According to ML-r²SCAN, SrMoO4 (I41/a) has a shear modulus of 36.6 GPa.